Estimated by a model fitted to DFT

At the ML-predicted HSE06 level, a complex of substitutional arsenic on the oxygen sublattice and tellurium substituting for oxygen in α-Al2O3 in R-3c shows a complex binding energy for total charge +5 of 0.3 eV.
According to ML-predicted r2SCAN, Sc atom at an interstitial site, q = +3 in β-Si3N4 has a kinetic barrier to long-range diffusion of 0.35 eV.
At the ML-HSE06 level, the O_i defect as a nearest neighbour of one C atom in an interstitial position in Ge-I (remark: shallow levels aren't counted) shows an energy of the +1/0 transition above the valence band top of 0.1 eV.
At the ML-estimated HSE06 level, F on the S sublattice and an interstitial Cl atom on neighbouring sites in 2H-MoS2 in P63/mmc shows a charge-neutral pair binding energy of 1.26 eV.
According to ML-predicted HSE06, As on the Ce sublattice paired with a single Ca atom replacing Ce at nearest-neighbour distance in ceria (CeO2) in Fm-3m (remark: shallow levels aren't counted) has a charge transition level (-1/-3) below the conduction band minimum of 0.68 eV.
According to ML-predicted HSE06, a nearest-neighbor pair of an extra, interstitial carbon atom and substitutional calcium on the hafnium sublattice in monoclinic HfO2 (remark: shallow levels aren't counted) has a transition level above valence band (-3/-4) of 4.26 eV.
According to ML-estimated HSE06, C substituting As and migrating via a As vacancy in charge state 0 in GaAs in F-43m (zinc-blende) has a long-range migration barrier of 2.67 eV.
At the estimated HSE06 level, vacancy-mediated F diffusion in TiO2 in I41/amd (anatase, on O's site, paired with a vacancy of O, charge +3) shows an activation energy for migration of 1.19 eV.
According to surrogate HSE06, the Ga_Si-Zn_Si pair in α-quartz SiO2 has a Fermi-level-dependent binding energy at mid-gap of -1.41 eV.
According to estimated HSE06, an interstitial Fe atom paired with interstitial Co at nearest-neighbour distance in HfSiO4 in I41/amd (remark: shallow levels aren't counted) has a transition level above valence band (+3/+2) of 2.58 eV.
At the ML-HSE06 level, the Li interstitial in the first coordination shell of substitutional Si on the Ga site in wurtzite GaN shows a binding energy (positive if they attract) (Si_Ga(+1) + Li_i(+1) → Si_Ga–Li_i(+2)) of -0.5 eV.
At the ML-HSE06 level, the Al_Ge-Fe_i pair in rutile GeO2 shows a complex binding energy, Al_Ge(-1) + Fe_i(+2) → Al_Ge–Fe_i(+1) of 1.18 eV.
At the estimated r2SCAN level, Cl_i [-1] in bixbyite Y2O3 shows a migration enthalpy of 1.58 eV.
According to ML-HSE06, C on La's site next to C on La's site in hexagonal La2O3 has a complex binding energy, C_La(-4) + C_La(-4) → C_La–C_La(-8) of -0.01 eV.
At the ML-estimated HSE06 level, Ag on Si's site next to Al on C's site in 4H-SiC in P63mc shows a binding energy associated with Ag_Si(0) + Al_C(+2) → Ag_Si–Al_C(+2) of 2.37 eV.
According to ML-HSE06, the 1NN complex of the H_Ge substitutional defect with N on the Ge sublattice in SiGe, ordered as zinc blende (the real alloy is random) has a binding energy for all-neutral constituents of 1.04 eV.